Rough figures, taken from calculations and perturbed at random

| Compound | Space group | System | Method | Remark | Result |
|---|---|---|---|---|---|
| HfZrO4 | Pc | nearest-neighbor pair of substitutional Mg on the Hf sublattice and F at an O site, an ordered alloy | approximate HSE06 | - | pair binding energy for a Fermi level at the conduction band's bottom 0.21 eV |
| 2H-WSe2 | P63/mmc | P on Se's site next to Re on W's site | approximate HSE06 | the donor level of Re_W is probably too deep | Fermi-level-dependent binding energy at the conduction band's bottom 0.43 eV |
| Si2N2O | Cmc21 | interstitial Co in the 0 charge state, orthorhombic, unpaired electrons: 1 | approximate r2SCAN | - | migration energy (along [0 0 1]) 1.2 eV |
| litharge-type SnO | - | Zn(i) in charge state +2 | approximate r2SCAN | - | migration barrier (within the (0 0 1) plane) 1.25 eV |
| Ga2O3 | C2/m | F_O with a neighbouring V_O in the +1 charge state, β-phase | approximate r2SCAN | - | activation energy for migration (along [0 1 0]) 3.28 eV |
| diamond cubic Si | Fd-3m | Sn occupying one Si site and Ga at a site normally held by Si on neighbouring sites | approximate HSE06 | - | binding energy in the neutral charge state 0.38 eV |
| monoclinic HfO2 | - | 1NN complex of N occupying one O site with the In_Hf substitutional defect | approximate HSE06 | - | charge-neutral pair binding energy 1.57 eV |
| α-quartz SiO2 | - | Al on Si's site next to Ga on Si's site | approximate HSE06 | - | binding energy (positive if they attract) (Fermi level at mid-gap) -1.45 eV |
| monoclinic ZrO2 | P21/c | Mg on Zr's site next to Nb on Zr's site | approximate HSE06 | the host may rearrange around Mg_Zr–Nb_Zr(+2); the host may rearrange around Mg_Zr–Nb_Zr(+1) | +2/+1 thermodynamic level (from VBM) 0.08 eV |
| wurtzite GaN | - | Zn_Ga substitutional defect as a nearest neighbour of a single As atom replacing N | approximate HSE06 | As_N–Zn_Ga can rearrange into a lower defect | E(0/-1) − E_VBM 1.13 eV |
| GaP | F-43m | Li interstitial carrying total charge +1, zinc-blende | approximate r2SCAN | - | long-range migration barrier (in all three dimensions) 0.69 eV |
| α-Al2O3 | R-3c | single O vacancy paired with a single La atom replacing Al at nearest-neighbour distance | approximate HSE06 | - | binding energy in the neutral charge state 1.2 eV |
| WS2 | P63/mmc | interstitial Ge [+2], bulk 2H | approximate HSE06 | r2SCAN's barrier changed by -0.18 eV from the smaller supercell to the larger, so it may not be converged in the cell's size | diffusion barrier (within the (0 0 1) plane) 1.4 eV |
| hafnon, HfSiO4 | - | La on Hf's site next to Y on Hf's site | approximate HSE06 | a lower state of La_Hf–Y_Hf(+1) may be missing | +1/0 charge-state transition energy above the VBM 0.54 eV |
| bulk hexagonal BN | - | silicon on the boron site next to a V_B vacancy | approximate HSE06 | - | E_C − ε(-1/-2) 1.33 eV |
| YOF | R-3m | migration of interstitial ruthenium, rhombohedral, charge +2 | approximate HSE06 | r2SCAN's barrier changed by +0.42 eV from the smaller supercell to the larger, so it may not be converged in the cell's size; In r2SCAN the search met a form with two or more host atoms on other elements' sites, 3.0 eV under the path's top; If the spin changes on the way, to 2 unpaired electrons, the barrier in r2SCAN could be as low as 4.18 eV; If the spin changes on the way, to 2 unpaired electrons, the barrier in HSE06 could be as low as 4.18 eV | long-range migration barrier (within the (0 0 1) plane) 4.77 eV |